Cu3VS4 (copper vanadium sulfide) [P-43m], Li_{i} defect
functional: ML-hybrid DFT (HSE06)
remark: further charges may be stable
transition level above valence band (+1/0): 1.30 eV

KLi5Te3 (potassium lithium telluride) [P42/mnm], H_{i} defect
functional: ML-DD-RSH-CAM
remark: further charges may be stable
transition level above valence band (+1/0): 1.66 eV

Cd3Be9Te4Se8 [P-43m], Se_{i} defect
functional: ML-r2SCAN with HSE06 band edges
remark: further charges may be stable
transition level above valence band (+1/0): 0.37 eV

HgRh2Se4 (mercury rhodium selenide) [Fd-3m], La_{Hg} defect
functional: ML-hybrid DFT (HSE06)
remark: further charges may be stable
transition level above valence band (+1/0): 0.96 eV